Values estimated by a neural network.

We ran ML-r2SCAN meta-GGA on the (001) surface of Pb3Bi(PO4)3 (Cc) and found that its surface energy per unit area is 0.48 J m-2.
We ran ML-r2SCAN meta-GGA on FeBi2BrO3F2 (I41md) and found that its formation energy per atom is -1.76 eV/atom.
We ran ML-r2SCAN+rVV10 on PbTlSeI (R3m) and found that its isotopically pure average lattice thermal conductivity at 300 K (r2SCAN, BTE) is 0.70 W/(m·K).
We ran ML-r2SCAN and r2SCAN+rVV10 on Ba2SiTe2Se2 (No. 11) and found that its low-frequency dielectric constant is 11.5.
When a Cl_O center in Sr3Al2Si3O12 (No. 230) is calculated with ML-r2SCAN with HSE06 band edges (remark: further charges may be stable), the (+1/0) level relative to the valence band maximum is 5.70 eV.
When Cd3Cu2Ni2TeO11 (No. 14) is calculated with ML-r2SCAN+U, the rigidity modulus is 55 GPa.
When amorphous Ga14Ge9Sb32Te38Se7 (at.%) is calculated with ML-r2SCAN+D3 (remark: a learned potential made the glass), the predicted E_gap (excl. tail states) is 1.08 eV.
We ran ML-r2SCAN with HSE06's shift on amorphous SnO2-ZrO2 (molar ratio 92:8) (remark: a learned potential made the glass; this method failed a lab check) and found that its predicted Tauc gap is 2.44 eV.